A neutral C vacancy in C15H18O4S (P-1) (C-rich) was studied in ML-r2SCAN, where its formation energy equals 0.25 eV.
Pr2Te4SeS (Cmcm) was studied in ML-r²SCAN+rVV10, where its plasma frequency equals 5.68 eV.
P-3m1 MgCl2(0001) on P31c Si3N4(10-10) was studied in ML-r²SCAN+rVV10 (remark: this method failed a lab check), where its work of separation equals 0.34 J/m².
an AlAsSb (Sb fraction 0.875)/In<sub>0.5</sub>Al<sub>0.4375</sub>Ga<sub>0.0625</sub>As<sub>0.875</sub>Sb<sub>0.125</sub> heterostructure, (001) orientation, at the in-plane lattice constant of GaAs was studied in ML-HSE06 with spin–orbit coupling (remark: this method failed a lab check), where its hole barrier from the first layer into the second equals 0.46 eV.